The V_Te× defect in tetragonal Ba4SnTe2 [I-42d, tetragonal] (Te-rich) was studied in ML-r²SCAN, where its defect formation energy equals 4.53 eV. The V_P× defect in monoclinic Ge3As2P [C2/m, monoclinic] (P-rich) was studied in ML-r²SCAN, where its defect formation energy equals 2.23 eV. Within ML-r2SCAN+rVV10, the V_P× defect in tetragonal AcInGaP3 [I-42d, tetragonal] (P-rich) is found to have a defect formation energy of 2.05 eV. The V_Cu× defect in triclinic Cu4Ni2Ge3C6 [P-1, triclinic] (Cu-rich) was studied in ML-r²SCAN, where its defect formation energy equals 0.81 eV. The V_In× defect in rhombohedral InMg2N2 [R3m, rhombohedral] (In-rich) was studied in ML-r²SCAN, where its defect formation energy equals 1.49 eV. A neutral Mg vacancy in Mg3PtGe [Cmcm] (Mg-rich) was studied in ML-GGA-PBEsol, where its defect formation energy equals 1.13 eV. The v_O× defect in monoclinic RaCuV2O7 [P21/c, monoclinic] (O-rich) was studied in ML-r²SCAN, where its defect formation energy equals 3.15 eV. The V_Pa× defect in orthorhombic Na3PaO4 [Fmmm, orthorhombic] (Pa-rich) was studied in ML-r²SCAN, where its defect formation energy equals 15.79 eV.